Properties predicted by machine learning:

- Si0.62Na0.24P0.09Te0.05O1.69 glass: ML-r2SCAN meta-GGA (remark: a learned potential made the glass) low-frequency dielectric constant 5.30
- Nd2BaO4 (Pnma), (100) surface: ML-r2SCAN meta-GGA (remark: 4f levels left out) IP 3.36 eV
- Pt4NiCo (P4/mmm), neutral missing Pt atom, Pt-rich limit: ML-r2SCAN meta-GGA defect formation enthalpy ΔH_f 1.45 eV
- AuZn on top of 4H-SiC (000-1): ML-r2SCAN meta-GGA γ_int 1.66 J m⁻²
- Mo3Cr2P4O22 (C2/c): ML-HSE06 hybrid DFT estimated VBM–CBM gap 2.12 eV
- a-ZrO2–Cr3Mn interface, with 4.5 interfacial O atoms per nm²: ML-r2SCAN meta-GGA (remark: a learned potential made the glass) unrelaxed work of separation 3.14 J m⁻²
- V3Ge2BiP4Rh6 (C2/c): ML-r2SCAN meta-GGA estimated VBM–CBM gap 0.00 eV
- a-Hf0.5Zr0.5O1.71N0.19/4H-SiC: ML-r2SCAN with hybrid band edges (remark: a learned potential made the glass; this method failed a lab check) conduction band discontinuity (Hf0.5Zr0.5O1.71N0.19 relative to 4H-SiC) 0.29 eV
- amorphous Mg59Y30H11 oxynitride with 48% N: ML-r2SCAN with HSE06's shift (remark: a learned potential made the glass; this method failed a lab check) estimated optical band gap (Tauc) 3.08 eV
- Ga3K4O6 (P-31m): ML-r2SCAN meta-GGA estimated VBM–CBM gap 0.00 eV
- La6Zr3S14 (Cm): ML-HSE06 hybrid DFT estimated VBM–CBM gap 0.39 eV
- Au4ON (P-3m1), (10-14) surface: ML-r2SCAN meta-GGA workfunction 5.66 eV